Surrogate-model predictions

Formula & Functional & Remark & W$_{sep}$ [J/m2] \\
\hline
LaRh$_2$(111) (Fd$\bar{3}$m) deposited on HoS(100) (Fm$\bar{3}$m) & estimated r2SCAN+rVV10 & - & 1.75 \\
CaTi$_2$O$_4$(021) (Cmcm) deposited on TaP(101) (I4$_1$md) & estimated r2SCAN+rVV10 & - & 2.84 \\
Cu(100) (Fm$\bar{3}$m) deposited on Hf$_3$Ge$_2$(110) (P4/mbm) & estimated r2SCAN+rVV10 & - & 3.59 \\
C(0001) (P6$_3$/mmc) deposited on Ti(0001) (P6$_3$/mmc) & estimated r2SCAN+rVV10 & - & 1.99 \\
RuO$_2$(100) (P4$_2$/mnm) deposited on Nb$_3$B$_4$(001) (Immm) & estimated r2SCAN+rVV10 & - & 4.81 \\
ScAs(100) (Fm$\bar{3}$m) deposited on YPt$_2$(111) (Fd$\bar{3}$m) & estimated r2SCAN+rVV10 & - & 2.06 \\
CaCl$_2$(110) (Pnnm) deposited on CuAlTe$_2$(110) (I$\bar{4}$2d) & estimated r2SCAN+rVV10 & - & 0.36 \\
VNi$_3$(112) (I4/mmm) deposited on Ba$_3$P$_{14}$(010) (P2$_1$/c) & estimated r2SCAN+rVV10 & this method failed a lab check: work of separation & 2.19 \\
P4/mbm V3B2(201) on Pm-3m BaZrO3(110) & estimated r2SCAN+rVV10 & this method failed a lab check: work of separation & 2.57 \\
Nb$_3$B$_2$(100) (P4/mbm) deposited on Al(111) (Fm$\bar{3}$m) & estimated r2SCAN+rVV10 & - & 3.75 \\
W(110) on NaTaO$_3$(001) (orthorhombic perovskite type) & estimated r2SCAN+rVV10 & this method failed a lab check: a work of adhesion's change between two substrates & 1.84 \\
NiGe(101) (Pnma) deposited on Bi$_4$O$_7$(010) (P$\bar{1}$) & estimated r2SCAN+rVV10 & this method failed a lab check: work of separation & 0.99 \\
NiB(111) (Cmcm) deposited on AlF$_3$(01$\bar{1}$2) (R$\bar{3}$c) & estimated r2SCAN+rVV10 & this method failed a lab check: work of separation & 0.24 \\
LaGa$_2$(0001) (P6/mmm) deposited on CsBr(110) (Pm$\bar{3}$m) & estimated r2SCAN+rVV10 & this method failed a lab check: work of separation & 0.46 \\
Ta$_2$GaC(0001) (P6$_3$/mmc) deposited on MoP(0001) (P$\bar{6}$m2) & estimated r2SCAN+rVV10 & - & 6.35 \\
HfMo$_2$(111) (Fd$\bar{3}$m) deposited on Ho(0001) (P6$_3$/mmc) & estimated r2SCAN+rVV10 & - & 3.78 \\